Throughout this document, values are a machine-learned model's estimates of what the named functional would produce, not calculations or measurements. Some random noise has been added.

Our surrogate r2SCAN+rVV10 estimate of the relaxed work of separation for Rh(111)/MnP-type PtSi(011) with F at a dose of 3.9e14 cm^-2 between film and substrate (remark: this method has passed no lab check, and failed one on pairs that react) is 1.3 J/m2.
In the case of a layer of TiN(001) on a substrate of fluorite-type CaF2(110) with 3.6e14 Mn atoms per square centimetre sandwiched between them (remark: not checked against measurements), the relaxed separation work (lower of the values for leaving the impurity on the film or on the substrate) from surrogate r2SCAN is 0.59 J/m2.
In the surrogate r2SCAN description of CaO(001) (rock salt structure) covered first with Cl at an areal density of 1.5 nm^-2 and then with TiAl(101) (remark: not checked against measurements), the interfacial work of separation is 0.3 J/m2.
If you need the interfacial work of separation (both surfaces relaxed, impurity retained by the one that binds it more strongly) for the interface between In(101) and VC(001) (rock salt structure) containing an amount of N equivalent to 0.44 ML (remark: this method has passed no lab check, and failed one on pairs that react), surrogate r2SCAN+rVV10 gives 1.0 J/m2.
Evaluating the interfacial work of separation for Ag(001)/rutile-type SnO2(101) with 1.4e15 atoms/cm² of Cl between film and substrate (remark: not checked against measurements) with surrogate r2SCAN gives 0.23 J/m2.
Checked the surrogate r2SCAN+rVV10 relaxed work of separation (cost per unit area of detaching the film, with the impurity on the more favourable face) for the Hf(0001)/Hf-ended aluminium diboride-type HfB2(0001) interface after the addition of H at a coverage of 0.57 ML (remark: this method has passed no lab check, and failed one on pairs that react) and got 3.1 J/m².
The surrogate r2SCAN data give the relaxed separation work (lower of the values for leaving the impurity on the film or on the substrate) for Au(111) deposited over 3.6 atoms/nm² of S on AlF3(11-20) (rhombohedral trifluoride structure) (remark: not checked against measurements) as 0.07 J/m².
Going by surrogate r2SCAN, the work of separation (relaxed, with the impurity staying on whichever surface gives the lower energy) for the RuAl(110)/WC-ended W2C(110) (ζ-Fe2N structure) stack with F impurities at 1.1e15 cm⁻² between the layers (remark: not checked against measurements) should be 0.61 J/m2.
The relaxed film-substrate work of separation obtained with surrogate r2SCAN+rVV10 for Co(0001) on PdCoO2(01-12) (delafossite structure) with B at a dose of 1.3e15 cm^-2 between them (remark: this method has passed no lab check, and failed one on pairs that react) is 3.2 J/m2.
Based on surrogate r2SCAN+rVV10, the work of separation for Rh(001) on CaF2(111) (fluorite structure) with 1.1e15 O atoms per square centimetre where the two meet (remark: this method failed a lab check: a work of adhesion's change between two substrates) is estimated at 0.5 J/m2.
Estimated relaxed work of separation (impurity left on the energetically preferred surface) for the Co(0001)/WSi2(001) (molybdenum disilicide structure) boundary decorated with an amount of Zr equivalent to 0.33 ML (remark: this method has passed no lab check, and failed one on pairs that react) (surrogate r2SCAN+rVV10): 2.83 J/m².
Modelling TiAl(101) on BeAl2O4(101) (olivine structure) with 1.1e15 atoms/cm² of F between them (remark: not checked against measurements) with surrogate r2SCAN, one finds that the interfacial work of separation (both surfaces relaxed, impurity retained by the one that binds it more strongly) is about 0.46 J/m².
Within the surrogate r2SCAN+rVV10 approximation, the relaxed film-substrate work of separation for TiN(001) on α-cristobalite-type SiO2(001) with P impurities at 4.2e14 cm⁻² where the two meet (remark: this method failed a lab check: a work of adhesion's change between two substrates) takes the value 1.4 J/m².
Result for Ni(111) in contact with ZrN(110) (rock salt structure) across an interface containing 5.6 Mg atoms per square nanometre (remark: this method has passed no lab check, and failed one on pairs that react), surrogate r2SCAN+rVV10 level, work of adhesion (energy per area to part the interface into relaxed surfaces, leaving the impurity where the energy is lower): about 3.08 J/m².
[surrogate r2SCAN] The relaxed film-substrate work of separation for the Nb(110)-on-ζ-Fe2N-type Mo2C(111) interface carrying F at 11.2 atoms per nm² (remark: not checked against measurements) is about 0.6 J/m2.
